Surrogate-model predictions

Calculations on the orthorhombic Zr2Se(100)/cubic LuS(100) interface with ML-predicted r2SCAN+rVV10 yield a work per unit area to separate the interface into two free surfaces of 1.34 J/m2.
With ML-predicted r2SCAN+rVV10, we obtain for the tetragonal Nb21S8(100)/orthorhombic IrSi(011) interface a work per unit area to separate the interface into two free surfaces of 3.45 J/m2.
Calculations on the hexagonal Pd2Ge(10-10)/hexagonal CdSe(10-10) interface with ML-predicted r2SCAN+rVV10 (remark: this method failed a lab check: work of separation) yield a work per unit area to separate the interface into two free surfaces of 1.21 J/m2.
With ML-predicted r2SCAN+rVV10, we obtain for I4/mcm Ni2B(101) on I-42d CuGaS2(101) (remark: this method failed a lab check: work of separation) a work per unit area to separate the interface into two free surfaces of 1.66 J/m2.
With ML-predicted r2SCAN+rVV10, we obtain for the cubic Cu3NbSe4(100)/tetragonal ThOS(001) interface a work per unit area to separate the interface into two free surfaces of 0.84 J/m2.
With ML-predicted r2SCAN+rVV10, we obtain for the fcc Pt(111)/trigonal PtSe2(0001) interface a work per unit area to separate the interface into two free surfaces of 1.62 J/m2.
With ML-predicted r2SCAN+rVV10, we obtain for the tetragonal NbPd3(001)/tetragonal ZrAl3(101) interface a work per unit area to separate the interface into two free surfaces of 4 J/m2.
With ML-predicted r2SCAN+rVV10, we obtain for the orthorhombic InS(100)/tetragonal AgIn5Se8(001) interface a work per unit area to separate the interface into two free surfaces of 0.16 J/m2.
With ML-predicted r2SCAN+rVV10, we obtain for the TiSi2(111) (Fddd)/tetragonal Ba2ZnN2(110) interface (remark: this method failed a lab check: work of separation) a work per unit area to separate the interface into two free surfaces of 1.31 J/m2.
Calculations on the tetragonal NbAs(001)/cubic ScPt(110) interface with ML-predicted r2SCAN+rVV10 yield a work per unit area to separate the interface into two free surfaces of 3.33 J/m2.
With ML-predicted r2SCAN+rVV10, we obtain for the monoclinic CoGe(001)/hexagonal TaB2(0001) interface a work per unit area to separate the interface into two free surfaces of 4.33 J/m2.
With ML-predicted r2SCAN+rVV10, we obtain for P63/mmc Ti(10-10) on P-31m Ta2N(11-2-1) a work per unit area to separate the interface into two free surfaces of 4.8 J/m2.
With ML-predicted r2SCAN+rVV10, we obtain for the cubic HfN(100)/tetragonal LaOF(100) interface (remark: this method failed a lab check: work of separation) a work per unit area to separate the interface into two free surfaces of 1.22 J/m2.
Calculations on the rhombohedral Sb(0001)/cubic BaNbO3(111) interface with ML-predicted r2SCAN+rVV10 yield a work per unit area to separate the interface into two free surfaces of 1.46 J/m2.
Calculations on the TiAl(101)/LaInO3(001) interface with ML-predicted r2SCAN+rVV10 (remark: this method failed a lab check: a work of adhesion's change between two substrates) yield a reversible work per unit area to separate the interface into two free surfaces of 3.04 J/m2.
With ML-predicted r2SCAN+rVV10, we obtain for the tetragonal TiAl(001)/trigonal SrZn2P2(10-11) interface (remark: this method failed a lab check: work of separation) a work per unit area to separate the interface into two free surfaces of 2.82 J/m2.
Calculations on the rhombohedral Bi4Se3(0001)/orthorhombic FeAl6(001) interface with ML-predicted r2SCAN+rVV10 yield a work per unit area to separate the interface into two free surfaces of 1.08 J/m2.
With ML-predicted r2SCAN+rVV10, we obtain for the cubic CsBr(110)/cubic PbSe(100) interface a work per unit area to separate the interface into two free surfaces of 0.27 J/m2.
With ML-predicted r2SCAN+rVV10, we obtain for the cubic CoSi2(110)/cubic HfB12(111) interface a work per unit area to separate the interface into two free surfaces of 4.07 J/m2.
Calculations on the orthorhombic Y3Ge5(010)/α-MoGe2(100) interface with ML-predicted r2SCAN+rVV10 yield a work per unit area to separate the interface into two free surfaces of 2.13 J/m2.
With ML-predicted r2SCAN+rVV10, we obtain for P63/mmc Hf(10-10) on Pm-3m Pd3Sn(100) a work per unit area to separate the interface into two free surfaces of 4.55 J/m2.
With ML-predicted r2SCAN+rVV10, we obtain for Sn(100) on TaN-ended Ta2N(11−21) (ε-Fe2N structure) (remark: this method has passed no lab check, and failed one on pairs that react) a reversible work per unit area to separate the interface into two free surfaces of 2.39 J/m2.
Calculations on P63/mcm Ti5Si3(10-10) on Pnma Cr3C(010) with ML-predicted r2SCAN+rVV10 yield a work per unit area to separate the interface into two free surfaces of 5.15 J/m2.
Calculations on the cubic ScPd3(100)/hexagonal Ni3N(0001) interface with ML-predicted r2SCAN+rVV10 yield a work per unit area to separate the interface into two free surfaces of 3.98 J/m2.